# Surrogate-model predictions for real and hypothetical materials (not first-principles results)

Within ML-r2SCAN with HSE06 band edges, CaAu$_5$ deposited on GaN (000$\bar{1}$) (remark: this method failed a lab check) is found to have a hole injection barrier of 2.01 eV.